At the ML-r2SCAN+rVV10 level, P4/mmm TiAlN2(001) [rock salt (100)] with a Pnma CaTiO3(010) overlayer (remark: this method failed a lab check) shows an ideal work of separation of 3.36 J m⁻².
At the ML-r2SCAN+rVV10 level, Pm-3n W(110) with a P3121 BaZnO2(0001) overlayer, fit 3 (remark: this method failed a lab check) shows an ideal work of separation of 3.27 J m⁻².
At the ML-r2SCAN+rVV10 level, R-3m Ba2PCl(10-14) on Pnma SnSe(100) (remark: this method failed a lab check) shows an ideal work of separation of 0.70 J m⁻².
According to ML-r2SCAN+rVV10, R-3m RbLaSe2(10-14) with a P21/c GeS2(001) overlayer, fit 2 (remark: this method failed a lab check) has an ideal work of separation of 0.24 J m⁻².